Surrogate-model predictions

Q: What does estimated r²SCAN+rVV10 give for the hexagonal Hf5Ge3 (10-11)/cubic BaSnO3 (110) interface (remark: this method failed a lab check: work of separation)?
A: The work of separation is 3.31 J/m².

Q: What does estimated r²SCAN+rVV10 give for the CuAu (101)/InTaO4 (−111) interface (remark: this method failed a lab check: a work of adhesion's change between two substrates)?
A: The work of separation is 0.96 J/m².

Q: What does estimated r²SCAN+rVV10 give for the rhombohedral RbSmO2 (0001)/trigonal BiPO4 (10-10) interface?
A: The work of separation is 0.55 J/m².

Task: estimate the estimated r²SCAN+rVV10 result for the hexagonal PdTe (0001)/cubic Ir (110) interface.
Answer: work of separation 3.54 J/m²